Estimated by a model fitted to DFT

the V(110)–PbO(001) interface was studied in estimated r²SCAN+rVV10 (remark: this method failed a lab check: a work of adhesion's change between two substrates), where its work of interfacial separation per unit area equals 0.88 J m⁻².
Within estimated r²SCAN+rVV10, NbIr(101) on top of YPt$_{3}$(100) is found to have an interface separation energy of 4.75 J m⁻².
Within estimated r²SCAN+rVV10, Ge(100) on top of Sr$_{2}$ZnN$_{2}$(110) is found to have an interface separation energy of 1.3 J m⁻².
ScGe$_{2}$(010) on top of Li(100) was studied in estimated r²SCAN+rVV10, where its interface separation energy equals 2.34 J m⁻².
Within estimated r²SCAN+rVV10, Pt$_{2}$Ge$_{3}$(100) on top of HoRh(110) is found to have an interface separation energy of 3.06 J m⁻².
TmMg(100) on top of TiGa$_{3}$(001) was studied in estimated r²SCAN+rVV10, where its interface separation energy equals 3.18 J m⁻².
LiGa(111) on top of KDyS$_{2}$(10$\bar{1}$1) was studied in estimated r²SCAN+rVV10 (remark: this method failed a lab check: work of separation), where its interface separation energy equals 0.8 J m⁻².
TiSi$_{2}$(111) [Fddd] on top of NiS(02$\bar{2}$1) was studied in estimated r²SCAN+rVV10, where its interface separation energy equals 2.1 J m⁻².